Neural-network predictions for real and hypothetical materials (not first-principles results).

| compound | symmetry | theory | K/G |
|---|---|---|---|
| La2Zr2O5Se2 | I4/mmm | ML-r²SCAN | 2.2 |
| AlZr2InN | P4/mmm | ML-r²SCAN | 2.8 |
| YAgMo2O8 | C2/m | ML-r²SCAN | 2.7 |
| Ag₂In₂TiSe₆ | P3̄1m | ML-r²SCAN | 3.3 |
| NiMn(BO3)2 | P-1 | ML-r2SCAN+U | 1.8 |
| Ti3RhMg2 | Cmmm | ML-r²SCAN | 2.2 |
| VZn₇GaSiPt | I4/mmm | ML-r²SCAN | 2.1 |
| Y₄O₃ | I4/mmm | ML-r²SCAN | 1.9 |
| Hf₂CdO₆ | I4̄ | ML-r²SCAN | 3.3 |
| FeCoRhAl | F4̄3m | ML-r²SCAN | 2.0 |
| Tl₂Ag₂TiSe₄ | C222 | ML-r2SCAN+rVV10 | 3.0 |
| Mg₁₀Al₁₈Ga₁₂Si₁₅ | Pm | ML-r²SCAN | 1.8 |